| Formula | Space group | Method | Result |
|---|---|---|---|
| Pmn21 WTe2(001) on Cm InGa3N4(010) [wurtzite (11-20)] | - | ML-r2SCAN+rVV10 | shortest interatomic distance across the interface 3.0 Å |
| Sc₆Co₁₆Ge₇ | #225 | ML-DFT-r2SCAN | stiffness coefficient c12 89 GPa |
| LaCuAlSn₂ | #11 | ML-DFT-r2SCAN | imaginary part of the dielectric function at 633 nm 26 |
| Nb2O3P3 | R-3m | ML-DFT-r2SCAN | bulk-to-shear modulus ratio 2.6 |